SrLa₂Ti₃O₁₀ (Cmcm) was studied in ML-DFT (r2SCAN), where its optical permittivity ε_opt equals 5.20.
Ac₂Zr₂O₇ (Fd-3m) was studied in ML-DFT (r2SCAN), where its high-frequency dielectric constant ε_∞ (r2SCAN) equals 4.36.
K₂VSe₂S (P-1) was studied in ML-DFT (r2SCAN), where its high-frequency dielectric constant ε_∞ (r2SCAN) equals 4.53.
Within ML-hybrid DFT (HSE06), Tl₂BiPuSe₄ (C2/m) is found to have an optical permittivity ε_opt of 10.1.
Within ML-HSE06, on the structure from r²SCAN+U, GeCd₂(PO₄)₃ (Cc) is found to have an optical permittivity ε_opt of 3.08.
Within ML-DFT (r2SCAN), Sb4TeSe5 (R3) is found to have an optical permittivity ε_opt of 19.6.
Ba₂Au₃O₈ (P-1) was studied in ML-r²SCAN+U and HSE06, where its optical permittivity ε_opt equals 5.13.
Pm32PN31 (Cm) was studied in ML-DFT (r2SCAN), where its optical permittivity ε_opt equals 10.2.
Within ML-r²SCAN+U and HSE06, La2GdSc4CrO12 (P-42m) is found to have an optical permittivity ε_opt of 4.33.
PtSnO₄ (Pnma) was studied in ML-DFT (r2SCAN), where its high-frequency dielectric constant ε_∞ (r2SCAN) equals 5.50.
Within ML-hybrid DFT (HSE06), CdS₂ (P-42₁m) is found to have an optical permittivity ε_opt of 5.68.
Rb6CaSb2PbBr8F2 (P-3m1) was studied in ML-DFT (r2SCAN), where its high-frequency dielectric constant ε_∞ (r2SCAN) equals 3.77.
Within ML-DFT (r2SCAN), Y₂TiO₇ (C2/m) is found to have a high-frequency dielectric constant ε_∞ (r2SCAN) of 4.14.
tetragonal strontium magnesium tungstate was studied in ML-HSE06, on the structure from r²SCAN+U, where its optical permittivity ε_opt equals 3.91.
Within ML-hybrid DFT (HSE06), monoclinic K₃NaCr₂O₈ is found to have an optical permittivity ε_opt of 2.69.
Within ML-hybrid DFT (HSE06), MgGdAlO₄ (P4₁22) is found to have an optical permittivity ε_opt of 3.39.
SrGe(BO₃)₂ (R-3) was studied in ML-hybrid DFT (HSE06), where its optical permittivity ε_opt equals 2.95.
Within ML-DFT (r2SCAN), MgN₈Se (I-43m) is found to have a high-frequency dielectric constant ε_∞ (r2SCAN) of 2.73.
Within ML-DFT (r2SCAN), K₄Li₃Tl₂In₃F₁₈ (P1) is found to have a high-frequency dielectric constant ε_∞ (r2SCAN) of 2.39.
Within ML-hybrid DFT (HSE06), Na₂Cd₂Ga₃SbF₁₈ (P-31c) is found to have an optical permittivity ε_opt of 2.27.
BeHfN₂ (I4₁/amd) was studied in ML-DFT (r2SCAN), where its optical permittivity ε_opt equals 7.72.
Within ML-hybrid DFT (HSE06), La3Mg4Sc4GaTe16 (P-62m) is found to have an optical permittivity ε_opt of 8.2.
MgZnSi₂P₄ (I-4) was studied in ML-r²SCANh, where its optical permittivity ε_opt equals 8.2.
CsKAgSeBr (Cmc21) was studied in ML-DFT (r2SCAN), where its high-frequency dielectric constant ε_∞ (r2SCAN) equals 4.31.